{"compound": "film of Ba₂BiSbO₆(0001) on InP(111)B", "method": "ML-r2SCAN+rVV10 with HSE06 band edges", "valence band lineup (film measured from the substrate) [eV]": -0.69}
{"compound": "Zr₄NiC₃", "space_group": "P6₃/mmc", "method": "ML-r2SCAN meta-GGA", "predicted E_g [eV]": 0.00}
{"compound": "ordered Ba₀.₅Sr₀.₅Al₂O₄", "space_group": "P-31m", "method": "ML-r2SCAN meta-GGA", "remark": "without LO-TO splitting", "maximum zone-center phonon frequency (no LO-TO splitting) [cm-1]": 945}
{"compound": "Rb₂Li₁₄Pb₃O₁₄", "space_group": "Immm", "system": "bromine incorporated on the oxygen sublattice (BrO), Δμ at the growth limit of lowest defect ΔH_f", "method": "ML-r2SCAN with HSE06 band edges", "remark": "further charges may be stable", "defect formation energy at mid-gap [eV]": 1.80}